N<sub>10</sub>H<sub>8</sub>O<sub>6</sub>Zn (C2/c, No. 15) was studied in ML-r2SCAN+rVV10, where its ∂E<sub>g</sub>/∂p equals -56 meV/GPa.
Tm<sub>2</sub>Al<sub>4</sub>CrPd<sub>4</sub> (Pmma, No. 51) was studied in ML-r²SCAN, where its Debye temperature (Θ<sub>D</sub>) equals 327 K.